Task: estimate the ML-DFT (r2SCAN) result for a-Al₀.₇₆Mg₀.₂₄O₁.₃₈ (remark: a learned potential made the glass).
Answer: estimated bandgap with tail states 3.9 eV

Q: What does ML-DFT (r2SCAN) give for dilute-limit Ti incorporation in beta-W?
A: The dissolution energy from the elemental solute is -0.4 eV.

Q: What does ML-DFT (r2SCAN) give for trigonal BaSr₃Ge₃Pb₂O₁₂ (P3, trigonal)?
A: The estimated bandgap energy is 3.8 eV.

Task: estimate the ML-DFT (r2SCAN) result for triclinic Ba₇Ta₃O₁₅ (001) (P1, triclinic).
Answer: γ_surf 0.6 J m⁻²

Q: What does an ML model of the study of a defect (r2SCAN, against HSE06's band edges) give for a Mg interstitial defect in monoclinic Ca₂Fe₃Si₂₁C₃ (C2, monoclinic) (remark: further charges may be stable)?
A: The defect formation energy (DFE) with EF at the center of the band gap, under defect-favoring growth conditions is 2.2 eV.

Q: What does ML-hybrid DFT (HSE06) give for monoclinic Y₃SiTe₂ (C2/m, monoclinic)?
A: The estimated bandgap energy is 0.0 eV.

Q: What does ML-r2SCAN with HSE06 band edges give for a film of Ni on H-terminated diamond (100) (remark: this method failed a lab check)?
A: The n-type Schottky barrier is 4.9 eV.

Task: estimate the ML-hybrid DFT (HSE06) result for La12Ti2Se5S5 (C2/m).
Answer: estimated bandgap energy 0.0 eV

Task: estimate the ML-DFT (r2SCAN) result for a film of TaGe₂ on Cd₂SeTe (001).
Answer: interface energy 1.2 J m⁻²

Q: What does an ML model of a learned potential give for a-SiMgOxNy (Si:Mg = 87:13, O:N = 62:38)?
A: The ρ is 2.7 g cm⁻³.

Q: What does ML-DD-RSH-CAM give for a Nd-for-Ca substitution in monoclinic Ca₄Fe₂Si₂O₁₁ (C2, monoclinic) (remark: further charges may be stable; 4f levels left out)?
A: The ε(0/1-) − Ev is 5.1 eV.

Task: estimate the ML-DFT (r2SCAN) result for dilute-limit Ti incorporation in body-centered tetragonal In.
Answer: dissolution energy from the elemental solute 0.3 eV

Q: What does ML-DFT-LDA give for LaBi2O6 (P-31m)?
A: The modulus of rigidity is 41 GPa.

Task: estimate the ML-DFT (r2SCAN) result for the (21-31) surface of ZnAl2Sb2O7 (R-3).
Answer: γ_surf 0.9 J m⁻²

Q: What does ML-DFT (r2SCAN) give for cubic Zr₃In₇ (Im3̄m, cubic) (remark: without LO-TO splitting)?
A: The highest Γ-point phonon frequency is 193 cm⁻¹.

Q: What does ML-r2SCAN+rVV10 give for amorphous B45Si42Mg8Al5 oxide (remark: a learned potential made the glass)?
A: The ρ is 2.1 g cm⁻³.

Q: What does ML-r2SCAN+rVV10 give for the (Bi_S + S_Bi) defect complex in orthorhombic SPt₂Bi₄ (Cmcm, orthorhombic) (charge: 0)?
A: The formation energy of a close antisite pair is 1.1 eV.

Task: estimate the ML-r2SCAN, quasi-harmonic to first order result for monoclinic P₂O₅ (C2, monoclinic).
Answer: r²SCAN orientation-averaged coefficient of linear thermal expansion at 300 K 10 ×10⁻⁶ K⁻¹

Task: estimate the ML-DFT (r2SCAN) result for tetragonal Ba₃Sc₂O₅Te (102) (P4/mmm, tetragonal) (from the bulk band edges).
Answer: VBM depth below vacuum 3.1 eV

Q: What does ML-r2SCAN with HSE06 band edges give for a film of RhPb₂ on InGaAs₂ (001) (remark: this method failed a lab check)?
A: The n-type Schottky barrier is 0.0 eV.

Q: What does ML-r2SCAN and r2SCAN+rVV10 give for cubic K₁₅In₂Sb₇ (Fm3̄m, cubic)?
A: The static dielectric constant κ is 10.

Q: What does ML-hybrid DFT (HSE06) give for trigonal Nd₂ScIr₄O₁₃ (P3̄1m, trigonal) (remark: 4f levels left out)?
A: The estimated bandgap energy is 0.2 eV.

Task: estimate the ML-r2SCAN with hybrid band edges result for amorphous Al0.8Nd0.2S1.5 on 4H-SiC (remark: a learned potential made the glass; this method failed a lab check; 4f levels left out).
Answer: CBO (Al₀.₈Nd₀.₂S₁.₅ relative to 4H-SiC) 0.8 eV

Q: What does ML-DFT (r2SCAN) give for dilute-limit Pd incorporation in A15 Nb?
A: The dissolution energy from the elemental solute is -1.1 eV.

Task: estimate the ML-r2SCAN+rVV10 result for a PdAs₂ (110)/As (0001) junction (remark: this method failed a lab check).
Answer: ideal work of separation 0.8 J m⁻²

Q: What does ML-r2SCAN+rVV10 give for Pm-3m YbIn(110) on R-3m NaInSe2(01-12), fit 2 (remark: this method failed a lab check)?
A: The ideal work of separation is 1.3 J m⁻².

Task: estimate the ML-hybrid DFT (HSE06) result for tetragonal Al₄PoGeO₃ (P4₂/n, tetragonal).
Answer: formation enthalpy -1.7 eV per atom

Task: estimate the ML-DFT (r2SCAN) result for LiLaP4O12 (C2/c) (remark: without LO-TO splitting).
Answer: highest Γ-point phonon frequency 1316 cm⁻¹

Task: estimate the ML-DFT (r2SCAN) result for a neutral Ge vacancy in KGe (P-43n) (Ge-rich).
Answer: defect formation energy 1.5 eV

Task: estimate the ML-r2SCAN+rVV10 result for Ta(110) on Mg-ended KMgF3(001) (cubic perovskite structure) (remark: this method failed a lab check).
Answer: ideal work of separation 0.6 J m⁻²

Task: estimate the ML model of a dielectric-dependent hybrid with spin–orbit coupling result for a β-(Al₀.₆₂₅Ga₀.₃₇₅)₂O₃/β-Al₀.₂₅In₀.₂₅Ga₁.₅O₃ heterostructure, strained to β-Ga₂O₃ (001) (remark: this method failed a lab check).
Answer: band offset VBM(β-Al₁.₂₅Ga₀.₇₅O₃) − VBM(β-Al₀.₂₅In₀.₂₅Ga₁.₅O₃) -0.2 eV

Q: What does ML-DFT (r2SCAN) give for orthorhombic Mg₂VO₄Cl (Pbcm, orthorhombic)?
A: The me* is 7 m_0.